ML-r2SCAN predicts that Au3B2Ta2 (Cmmm) has an imaginary part of the interband dielectric function at 1.25 eV of 31.
ML-r2SCAN predicts that ScPd8Ga2 (Immm) has an imaginary part of the interband dielectric function at 1.25 eV of 29.
ML-r2SCAN predicts that V3Cr2 (I4/mmm) has an imaginary part of the interband dielectric function at 1.25 eV of 18.
ML-r2SCAN gives Al2BiCuGa2Pd16 (C2/m) an imaginary part of the interband dielectric function at 1.25 eV of 37.